Learned estimates of DFT results (not calculations)

ML-r²SCAN predicts that K2PbS3 (C2/m) has a specific isochoric heat capacity c_v at T = 298 K of 0.375 kJ/(kg K).
ML-r²SCAN predicts that PbS4Zn2 (P4122) has a specific isochoric heat capacity c_v at T = 298 K of 0.347 kJ/(kg K).